# Predictions of a model fitted to DFT for possibly hypothetical materials (not calculations)

When Y5Ga3Sn2GeRh5 (space group Amm2, #38) is calculated with ML-r2SCAN, the Q_LSP (−ε′/ε″) at 633 nm is 0.00. When Sc3GaCo6Si3Rh5 (space group P4/mmm, #123) is calculated with ML-r2SCAN, the Q_LSP (−ε′/ε″) at 633 nm is 0.01.